crystal	symmetry	system	functional	remark	result
amorphous Ge11Se29Te60	-	-	ML-r2SCAN+rVV10	a learned potential made the glass	modulus of elasticity 17.5 GPa
Cmcm Pd3S(110) on Fm-3m TbN(100)	-	-	ML-r2SCAN+rVV10 with HSE06 band edges	this method failed a lab check; 4f levels left out	Schottky barrier height for electrons 0.12 eV
monoclinic Al3In2Ga3N8	P21	-	ML-DFT-HSE06	-	high-frequency dielectric constant 5.04
amorphous Ge50S43Sb7	-	-	an ML model of a learned potential	-	ρ 3.89 g cm⁻³
orthorhombic C6H8MnO4S2	P21212	-	ML-r2SCAN+rVV10	-	average electron effective mass 8.4 m₀
In0.125Al0.125Ga0.75N/Al0.3125Ga0.6875N on GaN(0001)	-	-	ML-HSE06 + spin-orbit coupling	this method failed a lab check	conduction-band edge of Al0.3125Ga0.6875N above that of In0.125Al0.125Ga0.75N 0.58 eV
Ca3Cr2Ag6F24	P-1	-	ML-r2SCAN and HSE06	-	high-frequency dielectric constant 4.53
hexagonal Ti6NbInAg5Bi2	P-62m	-	ML-DFT-r2SCAN	-	plasma frequency ωp 1.76 eV
LaSc0.5Lu0.5O3/SrSnO3 on PbGeO3(001)	-	-	an ML model of a dielectric-dependent hybrid + spin-orbit coupling	this method failed a lab check	valence-band edge of LaSc0.5Lu0.5O3 above that of SrSnO3 1.25 eV
triclinic Ga3Rh5O12	P1	-	ML-DFT-r2SCAN	-	mh* 6.6 m₀
K(110)/Ru-terminated RuSi(111) interface	-	-	ML-r2SCAN+rVV10	this method failed a lab check	work of separation W_sep 1.26 J/m^2
P-3m1 Mg3Sb2(0001) on Pm-3m Mg3NF3(100), fit 2	-	-	ML-r2SCAN+rVV10 with HSE06 band edges	-	valence-band edge of Mg3Sb2 above that of Mg3NF3 3.25 eV
monoclinic CdHfSb2(12-1) surface	P21/c	-	ML-r2SCAN+rVV10	-	γ_surf 0.71 J/m^2
triclinic Sr3AgZr4(PO4)8(111) surface	P1	-	ML-DFT-r2SCAN	-	γ_surf 0.66 J/m^2
La2Hf2AlSb3Pd4	Amm2	-	ML-DFT-r2SCAN	-	plasma frequency ωp 1.85 eV
tetragonal LiMgP	P4/nmm	interstitial phosphorus, at the chemical potential limit most favorable to the defect	ML-r2SCAN with HSE06 band edges	further charges may be stable	formation energy for EF in the middle of the band gap 2.37 eV
trigonal NiGeTeO6	P312	tellurium-on-germanium antisite defect	ML-r2SCAN with HSE06 band edges	further charges may be stable	trap level Et − Ev (1+/0) 3.03 eV
amorphous Al0.5Zr0.5O0.39N0.91 gate dielectric on 4H-SiC	-	-	ML-r2SCAN with hybrid band edges	a learned potential made the glass; this method failed a lab check	conduction-band edge of Al0.5Zr0.5O0.39N0.91 above that of 4H-SiC -0.22 eV
MnTiN2	P4/nmm	(110) surface	ML-r2SCAN+rVV10	-	electron work function 3.45 eV
amorphous ScO0.83N0.45	-	-	an ML model of a learned potential	-	ρ 3.92 g cm⁻³
CuMn2O4	P21/c	(111) surface, from the bulk band edges	ML-r2SCAN+U	-	valence band maximum below the vacuum level 5.64 eV
cinnabar-type mercury telluride	-	lanthanum atom occupying a mercury lattice site	ML-DFT-HSE06	further charges may be stable	trap level Et − Ev (1+/0) 0.99 eV
rhombohedral Ra4ZrW2O12	R-3m	-	ML-DFT-HSE06	-	estimated bandgap energy 4.20 eV
orthorhombic Cs2BaNaIn3Sb6	Ibam	-	ML-r2SCAN+rVV10	-	formation enthalpy -0.56 eV/atom
Si5Ga2As	Pbam	(041) surface	ML-RPBE	-	RPBE Ead(COOH) -0.77 eV
cubic tantalum (Ta)	Im-3m	dilute Mn solute	ML-DFT-r2SCAN	-	E_sol relative to the pure solute element 0.27 eV
Ni(111)/single-layer GaSe	-	-	ML-r2SCAN+rVV10	-	energy per unit area to separate the interface into unrelaxed slabs 0.93 J/m^2
amorphous SiO2-B2O3-HfO2 (molar ratio 66.3:18.3:15.4)	-	-	ML-r2SCAN with HSE06's shift	a learned potential made the glass; this method failed a lab check	estimated E_Tauc 6.63 eV
Ti4RhPt3	Pm	(10-1) surface	an ML model of the study of adsorption in HSE06+D4 (starting from r2SCAN's structures)	-	adsorption energy of hydrogen from HSE06 with the D4 dispersion correction -0.96 eV
Pnma LaAsTe(001) on Cmce Ba5Sb4(100), fit 2	-	-	ML-r2SCAN+rVV10 with HSE06 band edges	-	valence-band edge of LaAsTe above that of Ba5Sb4 -0.01 eV
monoclinic C17H20N2	Pm	-	ML-r2SCAN+rVV10	-	bulk modulus K 10.8 GPa
monolayer PdSe2 on Sb(01-12)	-	-	ML-r2SCAN+rVV10 with HSE06 band edges	this method failed a lab check	Schottky barrier height for electrons 0.74 eV